Estimates, from a fitted model

Columns: ML-estimated thermal conductivity [W m⁻¹ K⁻¹]; ML-estimated T_m [K]; ML-estimated Debye temperature Θ_D [K]
Sc₀.₈₆Yb₁.₁₄Si₂O₇, 4.60, 2200, 547
Yb₄BiO₂, 1.36, 1800, 228
Pb(PSe₂)₂, 1.00, 790, 170
Lu₀.₄TlIn₀.₆Te₂, 0.398, 1100, 138
RhCuS₂, 5.7, 1400, 284